MgPt2Zn4 (P42/mnm) by ML-DFT-r2SCAN -> optical reflectivity R at 550 nm 61.2 %
Nb₅Au₃Mn (P6₃/mcm, hexagonal) by ML-DFT-r2SCAN -> optical reflectivity R at 550 nm 58.7 %
InAg₈Cu₂ (C2/m, monoclinic) by ML-DFT-r2SCAN -> optical reflectivity R at 550 nm 81.4 %
SrAl₃Ge₃ (R3̄, rhombohedral) by ML-DFT-r2SCAN -> optical reflectivity R at 550 nm 34.4 %
Ni₄Pd₄Pt₃Au₉ (Amm2, orthorhombic) by ML-DFT-r2SCAN -> optical reflectivity R at 550 nm 62.1 %
CaIr3Zn2 (P6/mmm) by ML-DFT-r2SCAN -> optical reflectivity R at 550 nm 68.2 %
CaIrIn (Pnma) by ML-DFT-r2SCAN -> optical reflectivity R at 550 nm 57.1 %
YAuMn2 (Amm2) by ML-DFT-r2SCAN -> optical reflectivity R at 550 nm 50.8 %